Estimated by a model fitted to DFT

Formula & Functional & Interfacial work of separation [J m⁻²] \\
\hline
YPt3(110) with a PdAs2(100) overlayer & ML-estimated r2SCAN+rVV10 & 2.9 \\
RbSmO2(10-11) with a LaSeF(10-12) overlayer & ML-estimated r2SCAN+rVV10 & 0.9 \\